non-crystalline Se₄₇S₂₅P₂₀Ga₈
functional: ML-r²SCAN
remark: a learned potential made the glass
static dielectric constant: 9.4

amorphous Zn52Ag40Al8 oxide
functional: ML-r²SCAN
remark: a learned potential made the glass
static dielectric constant: 13.9

non-crystalline Te₅₆Se₂₈In₁₆
functional: ML-r²SCAN
remark: a learned potential made the glass
static dielectric constant: 29.4

non-crystalline Si₀.₉₄La₀.₀₆O₁.₀₅N₀.₆₂
functional: ML-r²SCAN
remark: a learned potential made the glass
static dielectric constant: 6.73

non-crystalline In₂O₃-GeO₂-P₂O₅ (26.1 mol% GeO₂ and 7.8 mol% P₂O₅, balance In₂O₃)
functional: ML-r²SCAN
remark: a learned potential made the glass
static dielectric constant: 14.0

non-crystalline SiO₂-Al₂O₃-CaO (19.8 mol% Al₂O₃ and 14.4 mol% CaO, balance SiO₂)
functional: ML-r²SCAN
remark: a learned potential made the glass
static dielectric constant: 5.93

amorphous Zn66Te23W11 oxide
functional: ML-r²SCAN
remark: a learned potential made the glass
static dielectric constant: 15.1

amorphous In72Ge13Y9Sn6 oxide
functional: ML-r²SCAN
remark: a learned potential made the glass
static dielectric constant: 15.5

amorphous Ge32S45Se23
functional: ML-r²SCAN
remark: a learned potential made the glass
static dielectric constant: 6.45

non-crystalline Ta₄₂Se₃₂Te₂₆
functional: ML-r²SCAN
remark: a learned potential made the glass
static dielectric constant: 18.8

amorphous Si77B19P4 oxide
functional: ML-r²SCAN
remark: a learned potential made the glass
static dielectric constant: 3.71

non-crystalline BaO/K₂O-doped SiO₂ (11.3 mol% BaO and 2.6 mol% K₂O)
functional: ML-r²SCAN
remark: a learned potential made the glass
static dielectric constant: 5.50